Estimated by a model fitted to DFT

Compound; Theory; Work of separation [J/m²]
P63/mcm Zr5Al3C(10-10) on I-4 Zr3Te(110); estimated r²SCAN+rVV10; 3.5